Within ML-HSE06, Ti on Ta's site in Sr3Ta6Ti4O26 [P-62m] (remark: further charges may be stable) is found to have a transition level ε(0/-1) measured from the VBM of 0.87 eV.
Within ML-DD-RSH-CAM, substitutional N on the O site in BeCO3 [R-3c] (remark: further charges may be stable) is found to have a transition level ε(0/-1) measured from the VBM of 5.16 eV.
Within ML-r2SCAN+rVV10 with HSE06 band edges, N on S's site in KCuS [Pnma] (remark: further charges may be stable) is found to have a transition level ε(0/-1) measured from the VBM of 1.98 eV.
Substitutional H on the Sm site in Sm2YAu3Sb4 [Cc] was studied in ML-r2SCAN with HSE06 band edges (remark: further charges may be stable; 4f levels left out), where its transition level ε(0/-1) measured from the VBM equals 0.21 eV.
Interstitial H in Al2Mo3O12 [Pbcn] was studied in ML-DD-RSH-CAM (remark: further charges may be stable), where its transition level ε(0/-1) measured from the VBM equals 6.76 eV.
A H vacancy defect in Cd2(WO4)(OH)2 [C2/c] was studied in ML-r2SCAN with HSE06 band edges (remark: further charges may be stable), where its transition level ε(0/-1) measured from the VBM equals 1.74 eV.
Substitutional N on the O site in Mg2SiO4 [Imma] was studied in ML-HSE06 (remark: further charges may be stable), where its transition level ε(0/-1) measured from the VBM equals 2.91 eV.
Within ML-r2SCAN with HSE06 band edges, Li on Ca's site in CaB4S7 [Pmn21] (remark: further charges may be stable) is found to have a transition level ε(0/-1) measured from the VBM of 0.54 eV.
Within ML-HSE06, Cu vacancy in CeCuTeS [P21/c] (remark: further charges may be stable) is found to have a transition level ε(0/-1) measured from the VBM of 0.08 eV.
Within ML-DD-RSH-CAM, a S vacancy defect in CuSeS4 [C2/c] (remark: further charges may be stable) is found to have a transition level ε(0/-1) measured from the VBM of 1.65 eV.
Within ML-HSE06, Y on Ga's site in SrYGa3O7 [Cmm2] (remark: further charges may be stable) is found to have a transition level ε(0/-1) measured from the VBM of 5.21 eV.
Substitutional Al on the Be site in BeCN2 [I-4m2] was studied in ML-HSE06 (remark: further charges may be stable), where its transition level ε(0/-1) measured from the VBM equals 3.52 eV.